Calculated results with some random noise added

When a nearest-neighbor pair of an Y atom occupying a Hf site and substitutional N on the O sublattice in HfSiO4 in I41/amd is calculated with approximate HSE06, the binding energy (positive if they attract) (between neutral defects) is 0.79 eV.
We ran approximate HSE06 on C on B's site next to O on N's site in cubic BN and found that its binding energy (positive if they attract) (C_B(0) + O_N(+1) → C_B–O_N(+1)) is 1.72 eV.
When C at a site normally held by Al immediately neighbouring the O interstitial in α-Al2O3 is calculated with approximate HSE06, the transition level above valence band (+1/-1) is 3.26 eV.
We ran approximate HSE06 on the As_Si-C_Si pair in 4H-SiC in P63mc and found that its pair binding energy at total charge +1 is 0.64 eV.